Surrogate-model predictions

crystal, method, remark, work per unit area to separate the interface into two free surfaces [J/m2]
P6_3/mmc YCuO2(10-10)/Fm-3m LiCl(100) interface, surrogate r2SCAN+rVV10, -, 0.92
I4_1/amd Sn(100)/R-3m CuRhO2(10-11) interface, surrogate r2SCAN+rVV10, this method failed a lab check: work of separation, 2.08
R-3 MgTiO3(01-12) on Fm-3m BaF2(111), surrogate r2SCAN+rVV10, -, 1.08
Pm-3m CuAu3(111)/P6_3/mmc Mg(0001) interface, surrogate r2SCAN+rVV10, -, 2.43
P4/mmm FePd(001)/I4/mmm La2BiO2(103) interface, surrogate r2SCAN+rVV10, -, 1.97
Pm-3m RuAl(111)/Fm-3m Cs2PbCl6(110) interface, surrogate r2SCAN+rVV10, this method failed a lab check: work of separation, 1.63
I4/mmm NbPd3(112) on P63/mmc Ru(0001), surrogate r2SCAN+rVV10, -, 5.13
Pm-3m PrCd(111)/Pbcm PbO(100) interface, surrogate r2SCAN+rVV10, this method failed a lab check: work of separation, 0.98